Note: every value here is a machine-learned estimate of the named method's result; none was calculated or measured. Some random noise has been added.

The ML-estimated HSE06 data give the binding energy (positive if they attract) (between neutral defects) for substitutional F on the Ge site next to substitutional Sn on the Ge site in zincblende SiGe (F4̄3m, no. 216, atomically ordered alloy) as about 0.64 eV.
Applied to the Sr_{Si}–Cd_{Si} complex in diamond cubic Si, ML-estimated HSE06 gives the binding energy Eb for neutral pair from neutral constituents (positive means attraction) as 1.8 eV.
Checked the ML-estimated HSE06 E_b for neutral pair from neutral constituents (energy cost of separating the pair) for a defect pair of the silicon vacancy and an interstitial manganese atom (V_Si–Mn_i) in zinc-blende Si0.5Ge0.5 (No. 216, ordered alloy phase) and got 3.03 eV.
Next is the complex formed when interstitial nitrogen joins the Ge2V complex in Si, where ML-estimated HSE06 puts the interstitial detachment energy (cost of moving the added interstitial far from the cluster, all species neutral) at 3.5 eV.
Evaluating the interstitial binding energy (relative to the existing neutral cluster and a distant neutral interstitial, positive if bound) for the defect in Si made by adding interstitial nickel to a cluster of three Ge substituted next to a vacancy with ML-estimated HSE06 gives 3.3 eV.
Method: ML-estimated HSE06; property: Eb (neutral defects, positive means attraction); structure: Mn_Si–As_Si in diamond cubic Si (Fd-3m); value: 2.0 eV.
At the ML-estimated HSE06 level, the trapping energy (energy released when the neutral cluster binds one more neutral interstitial) for an extra sodium atom between lattice sites attached to a dopant-vacancy complex of composition Zn3V in diamond-cubic Ge (Fd-3m) is about 2.6 eV.
Turning to an extra oxygen atom between lattice sites added to the vacancy-centred S2V cluster in diamond cubic Si (#227), the ML-estimated HSE06 interstitial detachment energy (cost of moving the added interstitial far from the cluster, all species neutral) amounts to 2.42 eV.
Density functional theory with ML-estimated HSE06 puts the binding energy (neutral pair from neutral constituents, positive means attraction) for the Sb_Si-Sb_Si associate in Si at about -0.12 eV.
In the case of the complex formed by substitutional Br and substitutional Zr in diamond cubic elemental silicon (Fd3̄m), the binding energy (neutral pair from neutral constituents, isolated defects minus complex) from ML-estimated HSE06 is 2.14 eV.
In the ML-estimated HSE06 description of Ni on Ge's site next to Pd on Si's site in zinc-blende SiGe (F-43m, an ordered alloy), the pairing energy for neutral defects (energy cost of separating the pair) is about 0.76 eV.
Within ML-estimated HSE06, the association energy for neutral pair from neutral constituents (isolated defects minus complex) for Ba on Ge's site next to vanadium on Ge's site in zinc-blende SiGe (F-43m, an ordered alloy) comes to about 1.9 eV.
